| Formula | Space group | Functional | Result |
|---|---|---|---|
| TiN (001)–NaCl (001) interface | - | ML-r²SCAN+rVV10 with HSE06 band edges | barrier height ΦBn 1.65 eV |
| La-Mg-Zn compound La3Mg3Zn8 | Immm | ML-r2SCAN | B0 58 GPa |